Estimates for ideal, clean interfaces

P6_3/mmc TiSe(10-10)/F-43m AgI(110); ML-estimated r2SCAN+rVV10 (remark: this method failed a lab check: work of separation); ideal work of separation 0.58 J/m^2
Pnma TiB(101)/P-3m1 Mg3Sb2(0001); ML-estimated r2SCAN+rVV10 (remark: this method failed a lab check: work of separation); ideal work of separation 2.47 J/m^2
Fm-3m HoTe(100)/P6_3/mmc Mo2GaC(0001); ML-estimated r2SCAN+rVV10; ideal work of separation 2.46 J/m^2
I-4 Ni3P(110)/Pm-3m RuAl(100); ML-estimated r2SCAN+rVV10; ideal work of separation 4.65 J/m^2
Pnma MoO3(100)/Amm2 SrNb6O16(010); ML-estimated r2SCAN+rVV10; ideal work of separation 0.47 J/m^2
Fm-3m PbF2(110)/C2/m AlWO4(20-1); ML-estimated r2SCAN+rVV10; ideal work of separation 0.37 J/m^2
Fddd TiGe2(010)/Fm-3m ScS(100); ML-estimated r2SCAN+rVV10; ideal work of separation 1.09 J/m^2
C2/m TaAs2(10-1)/I4_1md TaP(103); ML-estimated r2SCAN+rVV10; ideal work of separation 1.17 J/m^2